monoclinic Pr<sub>8</sub>C<sub>4</sub>O<sub>3</sub> [P2/c, monoclinic]
functional: ML-r²SCAN
remark: 4f levels left out
predicted E<sub>gap</sub>: 0.00 eV